Surrogate-model predictions

According to ML-estimated r2SCAN+rVV10, Li(110) on NbC(110) (rock salt structure) (remark: this method has passed no lab check, and failed one on pairs that react) has a separation work of 2.8 J m-2. According to ML-estimated r2SCAN+rVV10, a Sc (0001)/KBr (110) (rock salt type) stack (remark: this method failed a lab check: a work of adhesion's change between two substrates) has a separation work of 0.6 J m-2.